Estimates for ideal, clean interfaces

When I4/mmm ZrH2(112) on F-43m GaAs(110) is calculated with ML-predicted r2SCAN+rVV10 (remark: this method failed a lab check: work of separation), the interfacial work of separation is 1.48 J m⁻².
When cubic Mo3Ga(100) on a cubic NbC(100) substrate is calculated with ML-predicted r2SCAN+rVV10, the interfacial work of separation is 3.03 J m⁻².
When tetragonal Ta2Si(112) on a rhombohedral Ga2O3(0001) substrate is calculated with ML-predicted r2SCAN+rVV10 (remark: this method failed a lab check: work of separation), the interfacial work of separation is 3.08 J m⁻².
We ran ML-predicted r2SCAN+rVV10 on the interface between Ni(111) and Mo2C(111) (remark: this method has passed no lab check, and failed one on pairs that react) and found that its interfacial work of separation is 3.59 J m⁻².
We ran ML-predicted r2SCAN+rVV10 on Pm-3n Nb3Ge(111) on P42/nmc ZrO2(101) (remark: this method failed a lab check: work of separation) and found that its interfacial work of separation is 1.97 J m⁻².
When P213 RhSi(100) on Pm-3m TlBr(110) is calculated with ML-predicted r2SCAN+rVV10 (remark: this method failed a lab check: work of separation), the interfacial work of separation is 0.71 J m⁻².
We ran ML-predicted r2SCAN+rVV10 on cubic YPt3(100) on a cubic ZrRh3(100) substrate and found that its interfacial work of separation is 5.75 J m⁻².
We ran ML-predicted r2SCAN+rVV10 on Sr(111) on NaTaO3(001) (orthorhombic perovskite structure) (remark: this method failed a lab check: a work of adhesion's change between two substrates) and found that its interfacial work of separation is 1.12 J m⁻².
We ran ML-predicted r2SCAN+rVV10 on P63/mmc Zr3Al3C5(0001) on I4/mmm In(101) and found that its interfacial work of separation is 1.82 J m⁻².
When ε-Ni3N(10-11) on a hexagonal SrAs(10-10) substrate is calculated with ML-predicted r2SCAN+rVV10 (remark: this method failed a lab check: work of separation), the interfacial work of separation is 2.45 J m⁻².
When P21/m HfTe3(001) on I4/mcm Mo2B(211) is calculated with ML-predicted r2SCAN+rVV10, the interfacial work of separation is 1.86 J m⁻².
We ran ML-predicted r2SCAN+rVV10 on tetragonal Cr5B3(101) on an orthorhombic YGe3(010) substrate and found that its interfacial work of separation is 4.04 J m⁻².